Estimated by a model fitted to DFT

{"formula": "fcc Au(110) deposited on tetragonal Sn(100)", "xc": "surrogate r²SCAN+rVV10", "work of separation [J/m^2]": 1.85}
{"formula": "trigonal SiO₂(011̄1) deposited on tetragonal PtS(001)", "xc": "surrogate r²SCAN+rVV10", "work of separation [J/m^2]": 1.07}
{"formula": "La(001) bonded to tungsten carbide-type MoC(101̄1)", "xc": "surrogate r²SCAN+rVV10", "remark": "this method has passed no lab check, and failed one on pairs that react", "work of separation [J/m^2]": 3.08}
{"formula": "tetragonal Ta₂B(001) deposited on Heusler Co₂FeSi(100)", "xc": "surrogate r²SCAN+rVV10", "work of separation [J/m^2]": 5.48}
{"formula": "Pm-3m NiAl(110) on I4122 CdAs2(100)", "xc": "surrogate r²SCAN+rVV10", "remark": "this method failed a lab check: work of separation", "work of separation [J/m^2]": 1.4}
{"formula": "Pmmn Ag3Sn(001) on P-6m2 WC(11-20)", "xc": "surrogate r²SCAN+rVV10", "work of separation [J/m^2]": 2.39}
{"formula": "Fm-3m Co2MnAl(100) on P42/mnm FeF2(001)", "xc": "surrogate r²SCAN+rVV10", "remark": "this method failed a lab check: work of separation", "work of separation [J/m^2]": 2.1}
{"formula": "fcc Pd(100) deposited on fluorite-type PtIn₂(111)", "xc": "surrogate r²SCAN+rVV10", "work of separation [J/m^2]": 2.69}
{"formula": "hexagonal Ti(0001) deposited on orthorhombic YGe₃(001)", "xc": "surrogate r²SCAN+rVV10", "work of separation [J/m^2]": 3.45}
{"formula": "tetragonal Fe₂B(001) deposited on rhombohedral PtTe(0001)", "xc": "surrogate r²SCAN+rVV10", "work of separation [J/m^2]": 1.95}
{"formula": "C49 ZrSi₂(001) deposited on cubic ScS(100)", "xc": "surrogate r²SCAN+rVV10", "work of separation [J/m^2]": 1.72}
{"formula": "P-3m1 Ag2F(10-10) on P4/mmm TiAl(101)", "xc": "surrogate r²SCAN+rVV10", "work of separation [J/m^2]": 3.2}
{"formula": "R-3m LiPb(11-20) on P42/mnm MoO2(101)", "xc": "surrogate r²SCAN+rVV10", "work of separation [J/m^2]": 1.87}
{"formula": "hexagonal Zr(101̄0) deposited on orthorhombic BaH₂(100)", "xc": "surrogate r²SCAN+rVV10", "remark": "this method failed a lab check: work of separation", "work of separation [J/m^2]": 1.67}
{"formula": "cubic NiMnSb(110) deposited on 4H SiC(0001)B", "xc": "surrogate r²SCAN+rVV10", "remark": "this method failed a lab check: work of separation", "work of separation [J/m^2]": 2.84}
{"formula": "Co(0001) bonded to SnO2-terminated cubic perovskite-type BaSnO₃(001)", "xc": "surrogate r²SCAN+rVV10", "remark": "this method failed a lab check: a work of adhesion's change between two substrates", "work of separation [J/m^2]": 1.96}
{"formula": "P-6m2 MoC(10-10) on R-3m RbLuSe2(11-20)", "xc": "surrogate r²SCAN+rVV10", "remark": "this method failed a lab check: work of separation", "work of separation [J/m^2]": 0.96}
{"formula": "orthorhombic Pd₃Te₂(110) deposited on L12 HfIr₃(100)", "xc": "surrogate r²SCAN+rVV10", "work of separation [J/m^2]": 3.68}
{"formula": "cubic LaMg(100) deposited on cubic HfW₂(111)", "xc": "surrogate r²SCAN+rVV10", "work of separation [J/m^2]": 3.03}
{"formula": "fcc Pb(111) deposited on trigonal Li₂CeP₂(0001)", "xc": "surrogate r²SCAN+rVV10", "remark": "this method failed a lab check: work of separation", "work of separation [J/m^2]": 0.65}
{"formula": "Mg(0001) on ZrSi2(001) (C49 structure)", "xc": "surrogate r²SCAN+rVV10", "remark": "this method has passed no lab check, and failed one on pairs that react", "work of separation [J/m^2]": 1.89}
{"formula": "P4/mbm V3B2(100) on Pm-3m ZrRh3(110)", "xc": "surrogate r²SCAN+rVV10", "work of separation [J/m^2]": 5.73}
{"formula": "α-V₃S(110) deposited on orthorhombic Ir₂Si(010)", "xc": "surrogate r²SCAN+rVV10", "work of separation [J/m^2]": 3.75}
{"formula": "cubic Fe₃O₄(100) deposited on cubic Mg₃NF₃(100)", "xc": "surrogate r²SCAN+rVV10", "remark": "this method failed a lab check: work of separation", "work of separation [J/m^2]": 1.87}
{"formula": "P4/mmm MnGa(001) on Pnma Co2Si(100)", "xc": "surrogate r²SCAN+rVV10", "work of separation [J/m^2]": 4.78}
{"formula": "hexagonal Nb₂GaC(0001) deposited on monoclinic Co₂Al₉(101)", "xc": "surrogate r²SCAN+rVV10", "work of separation [J/m^2]": 4.38}
{"formula": "Nb(110) on ZnGa2O4(001) (spinel structure)", "xc": "surrogate r²SCAN+rVV10", "remark": "this method failed a lab check: a work of adhesion's change between two substrates", "work of separation [J/m^2]": 1.88}
{"formula": "Fm-3m Ni(100) on F-43m InSb(110)", "xc": "surrogate r²SCAN+rVV10", "remark": "this method failed a lab check: work of separation", "work of separation [J/m^2]": 2.41}
{"formula": "Pt(111) bonded to Si-terminated caesium chloride-type RuSi(111)", "xc": "surrogate r²SCAN+rVV10", "remark": "this method has passed no lab check, and failed one on pairs that react", "work of separation [J/m^2]": 4.33}
{"formula": "hexagonal TiSe(101̄0) deposited on cubic Rb₂Se(111)", "xc": "surrogate r²SCAN+rVV10", "remark": "this method failed a lab check: work of separation", "work of separation [J/m^2]": 0.17}
{"formula": "tetragonal Cr₅B₃(112) deposited on rutile RuO₂(110)", "xc": "surrogate r²SCAN+rVV10", "work of separation [J/m^2]": 4.33}
{"formula": "Pm-3m LuPd(100) on P42/mmc PtS(101)", "xc": "surrogate r²SCAN+rVV10", "remark": "this method failed a lab check: work of separation", "work of separation [J/m^2]": 3.8}